Estimates for ideal, clean interfaces

Formula, Theory, Remark, Work of separation [J/m²]
CoGe2 (110) [Cmce]/CoF2 (101) [P4_2/mnm] interface, estimated r2SCAN+rVV10, this method failed a lab check: work of separation, 0.82
CuAu3 (111) [Pm-3m]/MgB9N (0001) [R-3m] interface, estimated r2SCAN+rVV10, this method failed a lab check: work of separation, 2.54
Pm-3m RuAl(100) on Pbam Ru5Si3(010), estimated r2SCAN+rVV10, -, 5.17
Nb3Al2C (110) [P4_132]/SrZrN2 (10-14) [R-3m] interface, estimated r2SCAN+rVV10, this method failed a lab check: work of separation, 1.79
Cmcm NiB(111) on P63/mmc AuSn(0001), estimated r2SCAN+rVV10, -, 2.11
Ti3O (10-10) [P-31c]/Si2N2O (110) [Cmc2_1] interface, estimated r2SCAN+rVV10, this method failed a lab check: work of separation, 3.32
La10Si8O3 (10-10) [P6/mmm]/ZrTe (10-11) [P-6m2] interface, estimated r2SCAN+rVV10, -, 1.78
NbP (101) [I4_1md]/NaYS2 (0001) [R-3m] interface, estimated r2SCAN+rVV10, this method failed a lab check: work of separation, 0.37
YGe3 (010) [Cmcm]/LiTa3O8 (110) [C2/c] interface, estimated r2SCAN+rVV10, this method failed a lab check: work of separation, 1.61
CoSi2 (110) [Fm-3m]/MgPd (110) [Pm-3m] interface, estimated r2SCAN+rVV10, -, 2.8
R-3m PdCoO2(01-15) on Cmcm ZrSi2(021), estimated r2SCAN+rVV10, -, 3.24
Ir (100) [Fm-3m]/BaNiF6 (10-10) [R-3m] interface, estimated r2SCAN+rVV10, this method failed a lab check: work of separation, 1.19
F-43m BP(111)A on P63/mmc YCuO2(11-20), estimated r2SCAN+rVV10, -, 1.72
HoHg (100) [Pm-3m]/TaSe3 (001) [P2_1/m] interface, estimated r2SCAN+rVV10, -, 2.6
GdGaO3 (001) [Pnma]/LaTaO4 (100) [P2_1/c] interface, estimated r2SCAN+rVV10, -, 1.83
In (101) [I4/mmm]/LaGa2 (0001) [P6/mmm] interface, estimated r2SCAN+rVV10, -, 2
Y5Ge3 (10-10) [P6_3/mcm]/Tm (10-11) [P6_3/mmc] interface, estimated r2SCAN+rVV10, -, 2.37
Hf (0001) [P6_3/mmc]/ZrNi3 (0001) [P6_3/mmc] interface, estimated r2SCAN+rVV10, -, 4.41
Cu(111) on LaGaO3(010) (orthorhombic perovskite structure), estimated r2SCAN+rVV10, this method failed a lab check: a work of adhesion's change between two substrates, 1.96
TiN (100) [Fm-3m]/Ru (0001) [P6_3/mmc] interface, estimated r2SCAN+rVV10, -, 2.77
Pm-3m CsBr(110) on F-43m TbNiSb(100), estimated r2SCAN+rVV10, -, 0.64
CaZnF4 (001) [I4_1/a]/GaP (100) [F-43m] interface, estimated r2SCAN+rVV10, -, 1.04
Pt (110) [Fm-3m]/LaSe (100) [Fm-3m] interface, estimated r2SCAN+rVV10, -, 3.15
V2AlC (0001) [P6_3/mmc]/TiO2 (100) [P4_2/mnm] interface, estimated r2SCAN+rVV10, this method failed a lab check: work of separation, 2.74